Approximate values from a learned model for real and hypothetical materials.

We ran an ML model of a learned potential on YSiOxNy glass (Y:Si = 82:18, O:N = 88:12) and found that its mass density is 4.73 g/cm^3.
We ran an ML model of a learned potential on Si0.34La0.3Al0.2Mg0.16O1.59 glass and found that its mass density is 3.99 g/cm^3.
When Ga15Ge5Se71Si9 glass is calculated with an ML model of a learned potential, the mass density is 3.97 g/cm^3.
When Si0.93Sc0.07O1.965 glass is calculated with an ML model of a learned potential, the mass density is 2.24 g/cm^3.
When Si0.5Y0.41Mg0.09O1.705 glass is calculated with an ML model of a learned potential, the mass density is 3.66 g/cm^3.
We ran an ML model of a learned potential on SiTaAlOxNy glass (Si:Ta:Al = 87:8:5, O:N = 75:25) and found that its mass density is 2.97 g/cm^3.
We ran an ML model of a learned potential on As11Ge20Se34Te35 glass and found that its mass density is 4.70 g/cm^3.
We ran an ML model of a learned potential on amorphous Bi36Ga5Si8S51 and found that its mass density is 4.36 g/cm^3.
When amorphous Te25Ge20Ga4S51 is calculated with an ML model of a learned potential, the mass density is 3.56 g/cm^3.
When Ge22Si12Te66 glass is calculated with an ML model of a learned potential, the mass density is 4.91 g/cm^3.
When Si0.43Ca0.37Mg0.2O1.43 glass is calculated with an ML model of a learned potential, the mass density is 2.95 g/cm^3.
We ran an ML model of a learned potential on amorphous Si62La38 oxide and found that its mass density is 3.95 g/cm^3.
We ran an ML model of a learned potential on amorphous Sb70Y30 oxynitride with 35% N and found that its mass density is 5.22 g/cm^3.
When amorphous Sb96La4 oxynitride with 15% N is calculated with an ML model of a learned potential, the mass density is 5.03 g/cm^3.
When Ge28S72 glass is calculated with an ML model of a learned potential, the mass density is 2.30 g/cm^3.
We ran an ML model of a learned potential on S34Te66 glass and found that its mass density is 4.98 g/cm^3.
When Al0.63Sc0.26Si0.11O1.555 glass is calculated with an ML model of a learned potential, the mass density is 3.09 g/cm^3.
We ran an ML model of a learned potential on SiTaOxNy glass (Si:Ta = 94:6, O:N = 60:40) and found that its mass density is 3.03 g/cm^3.
When As22Ga13Ge11S6Te48 glass is calculated with an ML model of a learned potential, the mass density is 5.07 g/cm^3.
We ran an ML model of a learned potential on Ga60Ge13S27 glass and found that its mass density is 4.29 g/cm^3.
We ran an ML model of a learned potential on Al0.62Si0.22Ta0.1Mg0.06O1.68 glass and found that its mass density is 3.39 g/cm^3.
When Si0.7Sc0.3O1.85 glass is calculated with an ML model of a learned potential, the mass density is 2.56 g/cm^3.
When Si0.41La0.4Ti0.1Sr0.09O1.71 glass is calculated with an ML model of a learned potential, the mass density is 4.46 g/cm^3.
When Ga11Ge33Se56 glass is calculated with an ML model of a learned potential, the mass density is 4.62 g/cm^3.